Estimates from a network trained on simulations for known or invented materials (not first-principles results).

crystal	symmetry	case	method	remark	result
AsPSnZn	I212121, no. 24	N replacing P, in the growth that favours it most	ML-r2SCAN with HSE06 band edges	further charges may be stable	defect formation energy at mid-gap 1.7 eV
a-Ge-Sb-S-Te (27 at.% Sb, 26 at.% S and 20 at.% Te, balance Ge)	-	-	ML-r2SCAN+D3	a learned potential made the glass	formation energy E_f 0.0 eV per atom